Learned estimates of DFT results for possibly hypothetical materials:

1. Ti2LaZr (space group P4/nmm): ML-r2SCAN+rVV10 plasma energy ħω_p 3.30 eV